Approximate values from a learned model for possibly hypothetical materials (not calculations)

Calculations on an O substitutional on F (O_F) in BaGaF5 (space group #19) (in the growth limit that most favours this defect) with ML-r2SCAN with HSE06 band edges (remark: further charges may be stable) yield an energy of defect formation with the Fermi level at the gap centre of 1.2 eV.
Calculations on Ti2Ga3 on ZnTe(110) with ML-r2SCAN yield an interfacial energy σ of 1.0 J/m2.
With ML-r2SCAN+rVV10, we obtain for Zr3CoTeC3 (space group #162) an elastic shear modulus of 93 GPa.
Calculations on Pd (110)/ML HfSe2 with ML-r2SCAN+rVV10 yield an ideal work of separation (unrelaxed) of 1.4 J/m2.
Calculations on the dilute limit of Mn doping in silver with ML-r2SCAN yield a solution energy referenced to the solute's elemental chemical potential of 0.2 eV.
Calculations on In2CuAgPd2F13 (space group #4) with ML-r2SCAN yield a CBM effective mass of 14 mₑ.
Calculations on Zn2Sn2As3N (space group C2) with ML-r2SCAN+rVV10 yield a bulk modulus B_0 of 77 GPa.
With ML-PBEsol, we obtain for ZrAlSi (space group P-62m) an enthalpy of formation of -0.6 eV/atom.